Estimated by a model fitted to DFT

Calculations on Pm-3m ScRh3(100) on Fm-3m PtSn2(111) with ML-r²SCAN+rVV10 yield a separation work of 2.85 J m-2.
Calculations on the RuAl (110)/zircon-structured YPO4 (100) interface with ML-r²SCAN+rVV10 (remark: this method failed a lab check: a work of adhesion's change between two substrates) yield an ideal work of separation (W_sep) of 0.81 J m-2.
Calculations on the trigonal Hf2N2S (01-11)/rhombohedral KErTe2 (10-11) interface with ML-r²SCAN+rVV10 yield a separation work of 0.39 J m-2.
Calculations on the tetragonal CuAl2 (101)/cubic V3Sb (100) interface with ML-r²SCAN+rVV10 yield a separation work of 3.66 J m-2.